# Machine-learning estimates for real and hypothetical materials (not simulated directly)

Nb8CoSi3 [Cmmm], (010) surface; ML-r2SCAN; surface energy: 2.5 J/m²
trigonal Rb3Bi2I6Br3 [P-3m1], (01-12) slab; ML-r²SCAN+rVV10; surface energy: 0.2 J/m²
Li5BaO4 [Pmn21], (010) surface; ML-r²SCAN+U; surface energy: 0.6 J/m²
NiCrO4 [I41/amd], (105) surface; ML-r2SCAN; surface energy: 0.6 J/m²